Formula, Theory, Remark, Electron barrier [eV]
P-6m2 MoC(10-10) on P63/mmc BaAgSb(0001), ML-r2SCAN+rVV10 with HSE06 band edges, this method failed a lab check, 0.82
Cmcm YGe3(010)/I-42d AgGaS2(101), ML-r2SCAN+rVV10 with HSE06 band edges, this method failed a lab check, 0.59
R-3c Ti2O3(0001) on Pbca ZnAs(010), ML-r2SCAN+rVV10 with HSE06 band edges, this method failed a lab check, 0.52
Pnma HfSi(110)/I4_1/a CaMoO4(112), ML-r2SCAN+rVV10 with HSE06 band edges, this method failed a lab check, 0.48